BaTa$_2$O$_6$ [Pbam, #55], (010) surface; an ML model of the study of adsorption in HSE06 (starting from r2SCAN's structures); H adsorption energy (HSE06) 1.10 eV
Rh2Cu7 [P-31m], (0001) surface; ML-RPBE; energy of adsorption of CO (GGA-RPBE) -1.39 eV
K2TiCr2HfSe8 [C2/m], (100) surface; an ML model of the study of adsorption in HSE06+D4 (starting from r2SCAN's structures); adsorption energy ΔE_H calculated with HSE06+D4 0.62 eV
YbScCu$_3$BiP$_2$ [P$\bar{3}$m1, #164], (01$\bar{1}$2) surface; ML-RPBE; RPBE-calculated nitrogen adsorption energy ΔE_N* 0.57 eV
YCo5C2 [Immm], (103) surface; ML-DFT-r2SCAN; r²SCAN adsorption energy of H$_2$O -0.85 eV
Y$_6$Zr$_2$AlAg$_2$N$_3$ [Cmc2$_1$, #36], (201) surface; ML-DFT-r2SCAN; r²SCAN adsorption energy of CH$_3$ -0.47 eV
HfW7 [P2/m], (11-1) surface; ML-DFT-r2SCAN; r2SCAN-calculated oxygen adsorption energy ΔE_O -2.42 eV
LaMg$_8$Ir$_4$ [I4/mmm, #139], (110) surface; ML-DFT-r2SCAN; r2SCAN-calculated fluorine adsorption energy ΔE_F -2.47 eV
Zr$_2$Ge$_3$ [I$\bar{4}$m2, #119], (100) surface; ML-DFT-r2SCAN; r2SCAN-calculated sulfur adsorption energy ΔE_S -2.18 eV
SrScMgPt2 [I-4m2], (118) surface; ML-RPBE; RPBE-calculated chlorine adsorption energy ΔE_Cl* -2.36 eV
Ba7TmZr3Ga10 [R-3m], (01-15) surface; ML-DFT-r2SCAN; r²SCAN adsorption energy of CH$_3$ -0.03 eV
BaY$_2$O$_4$ [Pnma, #62], (110) surface; an ML model of the study of adsorption in HSE06 (starting from r2SCAN's structures); F adsorption energy (HSE06) -0.37 eV
Mg3Be2Zn3S8 [R3m], (01-18) surface; ML-RPBE; RPBE-calculated hydrogen adsorption energy ΔE_H* 1.66 eV
Cu3Ni11Bi [I4/mmm], (301) surface; ML-RPBE; RPBE-calculated sulfur adsorption energy ΔE_S* -1.72 eV
MgV$_4$Ir$_5$ [P4/mmm, #123], (001) surface; ML-RPBE; RPBE-calculated nitrogen adsorption energy ΔE_N* -0.08 eV
Ga5As3Se3 [Pmm2], (111) surface; an ML model of the study of adsorption in HSE06+D4 (starting from r2SCAN's structures); adsorption energy ΔE_S calculated with HSE06+D4 -0.33 eV